1. monolayer α-In2Se3 (tetrahedral In down) on Pd(110): ML-r2SCAN+rVV10 with HSE06 band edges (remark: this method failed a lab check) Ec − EF at the interface 0.51 eV
2. CaErRe2Ge5 [Cmmm], (100) surface: an ML model of the study of adsorption in HSE06 (starting from r2SCAN's structures) H adsorption energy (HSE06) -0.76 eV
3. Mg2AlAsN4 [Pmn21]: ML-r²SCAN high-frequency dielectric constant ε∞ (r2SCAN) 4.37
4. IrSi3–Al2O3 interface: ML-r²SCAN (remark: a learned potential made the glass) unrelaxed work of adhesion 1.69 J/m^2
5. Ta3Mg3C [Fd-3m, #227]: ML-r²SCAN modulus of rigidity (G) 86 GPa
6. Ca4GeN4 [P2_1/c, #14], O_i: an ML model of the study of a defect (r2SCAN, against HSE06's band edges) (remark: further charges may be stable) E_form (mid-gap Fermi level, growth conditions favoring the defect) 2.48 eV
7. Hg0.625Cd0.375Se0.3125Te0.6875/HgMgTe (Hg fraction 0.5625) heterojunction, (001) orientation, at the in-plane lattice constant of CdTe: ML-HSE06+SOC (remark: this method failed a lab check) conduction band offset ΔEc (positive if lower in the first layer) 0.67 eV
8. ZnScF5 [C2/c]: ML-r²SCAN effective mass of holes 2.82 mₑ